A fitted model's guesses for possibly hypothetical materials (not first-principles results):

[ML-r2SCAN] MgNi5As (magnesium nickel arsenide) [P4/mmm, tetragonal]: C13 = 131 GPa
[ML-r2SCAN with HSE06 band edges] Zr5TiO12 [Pc], Zr vacancy, in the growth that favours it most (remark: further charges may be stable): formation energy E_f of the defect with charge +2 for a Fermi level at the top of the valence band = 3.86 eV
[ML-r2SCAN] Rh4Fe2SnGa [P4/mmm]: interband imaginary permittivity ε″ at 0.75 eV = 14.1
[ML-r2SCAN] Ir4Mo2Te3TlZn2 [Pmm2, orthorhombic]: d ln M/d ln V = 2.49
[ML-r2SCAN] Th2HfO6 (thorium hafnium oxide) [Pbcn, orthorhombic], (010)-oriented surface: predicted surface band gap = 4.23 eV
[ML-r2SCAN] MgPd6In intermetallic [P4/mmm, tetragonal]: interband imaginary permittivity ε″ at 1 eV = 27.5
[ML-r2SCAN] Nb2ZrZn4Ga3 intermetallic [P-4m2, tetragonal]: light transmittance τv of a 10 nm layer = 24.4 %
[ML-r2SCAN] YIn2Si [R-3m]: light transmittance τv of a 10 nm layer = 16.5 %